Predictions of a model fitted to DFT (not first-principles results).

orthorhombic SrY₂S₄ (space group Pnma, no. 62), Ga_Y by ML-r2SCAN with HSE06 band edges (remark: further charges may be stable) → transition level above valence band (+1/0) 0.30 eV
GaAlSb2 (space group I-42d), interstitial Al by ML-r2SCAN+rVV10 with HSE06 band edges (remark: further charges may be stable) → transition level above valence band (+1/0) 1.41 eV